Output of a DFT surrogate for materials that may not exist

formula; method; remark; predicted Tauc gap [eV]
titanium zirconium hafnium oxide glass (Ti0.69Zr0.24Hf0.07O2); ML-r²SCAN with HSE06's shift; "a learned potential made the glass; this method failed a lab check"; 4.11
LaBON glass (22.3 at.% La, 21.5 at.% B, 37.1 at.% O and 19.1 at.% N); ML-r²SCAN with HSE06's shift; "a learned potential made the glass; this method failed a lab check"; 3.96
amorphous Nb63Hf29Al8 oxide; ML-r²SCAN with HSE06's shift; "a learned potential made the glass; this method failed a lab check"; 4.28
gallium hafnium oxide glass (Hf/(Ga+Hf) = 0.48); ML-r²SCAN with HSE06's shift; "a learned potential made the glass; this method failed a lab check"; 4.76
Nb–Sb–Te–Se glass (8 at.% Nb, 48 at.% Sb, 25 at.% Te and 19 at.% Se); ML-r²SCAN with HSE06's shift; "a learned potential made the glass; this method failed a lab check"; 0.64
amorphous Se31As20Sb11S38; ML-r²SCAN with HSE06's shift; "a learned potential made the glass; this method failed a lab check"; 1.69
phosphorus zinc silicon aluminum oxide glass (Zn/(P+Zn+Si+Al) = 0.27, Si/(P+Zn+Si+Al) = 0.24, Al/(P+Zn+Si+Al) = 0.12); ML-r²SCAN with HSE06's shift; "a learned potential made the glass; this method failed a lab check"; 5.47
yttrium titanium scandium oxide glass (Ti/(Y+Ti+Sc) = 0.34, Sc/(Y+Ti+Sc) = 0.32); ML-r²SCAN with HSE06's shift; "a learned potential made the glass; this method failed a lab check"; 4.50
amorphous La70Ba19S11 oxide; ML-r²SCAN with HSE06's shift; "a learned potential made the glass; this method failed a lab check"; 4.76
zirconium silicon hafnium oxide glass (Zr0.62Si0.28Hf0.1O2); ML-r²SCAN with HSE06's shift; "a learned potential made the glass; this method failed a lab check"; 5.34
amorphous Si75B16Al9 oxynitride with 33% N; ML-r²SCAN with HSE06's shift; "a learned potential made the glass; this method failed a lab check"; 5.50
hafnium magnesium silicon lanthanum oxide glass (Mg/(Hf+Mg+Si+La) = 0.14, Si/(Hf+Mg+Si+La) = 0.1, La/(Hf+Mg+Si+La) = 0.05); ML-r²SCAN with HSE06's shift; "a learned potential made the glass; this method failed a lab check"; 5.66
SiYLaON glass (20.4 at.% Si, 16.9 at.% Y, 6.1 at.% La, 19.2 at.% O and 37.4 at.% N); ML-r²SCAN with HSE06's shift; "a learned potential made the glass; this method failed a lab check"; 3.73
Si–As–Te glass (37 at.% Si, 25 at.% As and 38 at.% Te); ML-r²SCAN with HSE06's shift; "a learned potential made the glass; this method failed a lab check"; 1.06
Ge–Te–S glass (27 at.% Ge, 30 at.% Te and 43 at.% S); ML-r²SCAN with HSE06's shift; "a learned potential made the glass; this method failed a lab check"; 1.10
amorphous Ta82Mg10Si8 oxide; ML-r²SCAN with HSE06's shift; "a learned potential made the glass; this method failed a lab check"; 4.74